Q: What does ML-r²SCAN+rVV10 with HSE06 band edges give for CaMg2As2(0001) [P-3m1] with a GaN(0001)A [P63mc] overlayer, fit 2?
A: The conduction band offset of GaN with respect to CaMg2As2 is 0.12 eV.

Q: What does ML-r²SCAN+rVV10 with HSE06 band edges give for P21/m Bi2In4S9(100) on P63mc MgTe(10-10)?
A: The conduction band offset of Bi2In4S9 with respect to MgTe is -1.89 eV.

Q: What does ML-r²SCAN+rVV10 with HSE06 band edges give for P4/mmm K2PtCl4(100) on P-3m1 Ag2BaS2(10-11), fit 2?
A: The conduction band offset of K2PtCl4 with respect to Ag2BaS2 is -0.06 eV.

Task: estimate the ML-r²SCAN+rVV10 with HSE06 band edges result for GaAs(110) [F-43m] with a Ba2Bi2O5(100) [P21/c] overlayer.
Answer: conduction band offset of Ba2Bi2O5 with respect to GaAs -0.35 eV

Task: estimate the ML-r²SCAN+rVV10 with HSE06 band edges result for HfO2(100) [P42/nmc] with a MnO(100) [Fm-3m] overlayer.
Answer: conduction band offset of MnO with respect to HfO2 -1.29 eV

Task: estimate the ML-r²SCAN+rVV10 with HSE06 band edges result for R-3c Cr2O3(0001) on P3221 SiO2(10-10), fit 2.
Answer: conduction band offset of Cr2O3 with respect to SiO2 -1.68 eV

Q: What does ML-r²SCAN+rVV10 with HSE06 band edges give for Cu2WS4(001) [I-42m] with a Cu2ZnSnSe4(100) [I-4] overlayer?
A: The conduction band offset of Cu2ZnSnSe4 with respect to Cu2WS4 is -0.91 eV.

Q: What does ML-r²SCAN+rVV10 with HSE06 band edges give for BiAlO3(11-20) [R3c] with a MoSe2(0001) [P63/mmc] overlayer?
A: The conduction band offset of MoSe2 with respect to BiAlO3 is -0.39 eV.